Ca4Pr2Pd6O11 (space group R3)
functional: ML-HSE06 hybrid DFT
remark: 4f levels left out
predicted band gap: 1.0 eV

KPaSb2 (space group P-3m1)
functional: ML-HSE06 hybrid DFT
predicted band gap: 1.3 eV

orthorhombic Ca3Ta4Al6Se8O38 (space group Pbca)
functional: ML-HSE06 hybrid DFT
predicted band gap: 5.1 eV

orthorhombic ZrSiAs (space group Pnma)
functional: ML-GW (G0W0@HSE06)
predicted band gap: 0.1 eV

tetragonal NiGeRuO5 (space group I4/mmm)
functional: ML-HSE06 hybrid DFT
predicted band gap: 1.8 eV

NaTl3Ce2N6 (space group C2/m)
functional: ML-HSE06 hybrid DFT
predicted band gap: 1.7 eV

triclinic Rb2ZrCl4F2 (space group P-1)
functional: ML-HSE06 hybrid DFT
predicted band gap: 5.3 eV

kappa-phase Hf9W4S
functional: ML-HSE06 hybrid DFT
predicted band gap: 0.0 eV

tetragonal SrFe2Sc2O7 (space group I4/mmm)
functional: ML-DD-r2SCANH with spin-orbit coupling
predicted band gap: 3.8 eV

triclinic ZnHf2O5 (space group P-1)
functional: ML-GW (G0W0@r2SCAN)
predicted band gap: 5.9 eV

trigonal Rb8In4Te7S (space group P-3m1)
functional: ML-HSE06 hybrid DFT
predicted band gap: 1.7 eV

FrRbAg2Po2 (space group P-3m1)
functional: ML-HSE06 hybrid DFT
predicted band gap: 0.5 eV

CaAsOF5 (space group P1)
functional: ML-HSE06 hybrid DFT
predicted band gap: 6.1 eV

hexagonal Y3AgGeS7 (space group P6_3)
functional: ML-HSE06 hybrid DFT
predicted band gap: 2.8 eV

rhombohedral Ti3Mo3Ga2 (space group R32)
functional: ML-HSE06 hybrid DFT
predicted band gap: 0.0 eV

triclinic Ca2SnPF3 (space group P1)
functional: ML-HSE06 hybrid DFT
predicted band gap: 1.6 eV

TaWO4 (space group Cmmm)
functional: ML-HSE06 hybrid DFT
predicted band gap: 0.6 eV

rhombohedral Y5Sc3As8 (space group R-3m)
functional: ML-HSE06 hybrid DFT
predicted band gap: 0.0 eV

orthorhombic Hf3SnO8 (space group Immm)
functional: ML-DD-RSH-CAM with spin-orbit coupling
predicted band gap: 6.0 eV

KMg8Bi7O4F28 (space group Cm)
functional: ML-HSE06 hybrid DFT
predicted band gap: 4.3 eV

rhombohedral TaP2Se6 (space group R3)
functional: ML-HSE06 hybrid DFT
predicted band gap: 0.3 eV

trigonal NaBaVF6 (space group P312)
functional: ML-HSE06 hybrid DFT
predicted band gap: 3.7 eV

trigonal LiTlZrF6 (space group P-31c)
functional: ML-HSE06 hybrid DFT
predicted band gap: 6.5 eV

monoclinic C10H20Cl2Rh2O2Si2 (space group P2_1/c)
functional: ML-HSE06 hybrid DFT
predicted band gap: 4.1 eV

monoclinic CsTe4AsS4 (space group C2/c)
functional: ML-DD-r2SCANH with spin-orbit coupling
predicted band gap: 1.6 eV

tetragonal HgGa2Al2SiSb6 (space group I-42d)
functional: ML-G0W0 with spin-orbit coupling
predicted band gap: 0.9 eV

orthorhombic BaNi2S3 (space group Cmcm)
functional: ML-HSE06 hybrid DFT
predicted band gap: 1.3 eV

rhombohedral TcSb2Pt4 (space group R-3m)
functional: ML-HSE06 hybrid DFT
predicted band gap: 0.0 eV

triclinic Ce17Sc6MoO36 (space group P1)
functional: ML-HSE06 hybrid DFT
predicted band gap: 2.1 eV

Ba2Sr2Cu2Te3Se3 (space group Cmcm)
functional: ML-HSE06 hybrid DFT
predicted band gap: 0.0 eV

tetragonal NaCd2AlS4 (space group I-42m)
functional: ML-HSE06 hybrid DFT
predicted band gap: 3.1 eV

tetragonal Na3TaTe4 (space group P-42_1m)
functional: ML-G0W0 with spin-orbit coupling
predicted band gap: 2.5 eV